Machine-learning estimates for real and hypothetical materials (not simulated directly)

[ML-r²SCAN with HSE06 band edges] ZnO(000-1) contacted by AuSn (remark: this method failed a lab check): hole barrier = 2.23 eV
[ML-r²SCAN with HSE06 band edges] 6H-SiC(0001) contacted by WGe2 (remark: this method failed a lab check): hole barrier = 1.69 eV
[ML-r²SCAN with HSE06 band edges] Y5Ge3 on InP(001) (remark: this method failed a lab check): hole barrier = 1.26 eV
[ML-r²SCAN with HSE06 band edges] O-terminated diamond(110) contacted by MoNi3 (remark: this method failed a lab check): hole barrier = 1.91 eV